Surrogate-model predictions

Migration of interstitial Sb in Ge (Fd-3m) (diamond-cubic, charge -1) was studied in surrogate r2SCAN, where its diffusion barrier equals 0.91 eV. A nearest-neighbor pair of lanthanum substituting for hafnium and substitutional boron on the zirconium sublattice in HfZrO4 (Pc) (an ordered alloy) was studied in surrogate HSE06 (remark: shallow levels aren't counted), where its +1/0 level below the conduction band minimum equals 4.85 eV. Within estimated r²SCAN, vacancy-mediated vanadium diffusion on the Cu sublattice in fcc Cu (Fm-3m) is found to have a migration barrier of 0.78 eV. Fe migration by the vacancy mechanism in Ta (Im-3m) (bcc, on Ta's site, paired with a vacancy of Ta) was studied in ML-r2SCAN, where its energy barrier for diffusion (excluding formation) equals 1.22 eV. A F atom occupying an O site paired with Ga in place of one O atom in cubic Y2O3 (Ia-3) was studied in estimated HSE06, where its energy gain upon F_O(+1) + Ga_O(+1) → F_O–Ga_O(+2) equals 0.18 eV. The nearest-neighbour configuration of the Cu-on-Si substitution and the N_O substitutional defect in sinoite (Si2N2O) was studied in ML-HSE06 (remark: shallow levels aren't counted), where its -3/-4 thermodynamic level (from VBM) equals 4.82 eV. Ag on Ti's site next to Sb on Ti's site in rutile TiO2 (P42/mnm) was studied in estimated HSE06, where its binding energy with pair and constituents neutral equals 2.62 eV. N substituting for O directly beside Al on the Si sublattice in quartz (SiO2) (P3221) was studied in ML-HSE06, where its energy released by the reaction Al_Si(+1) + N_O(+1) + h⁺ → Al_Si–N_O(+3) equals 3.19 eV.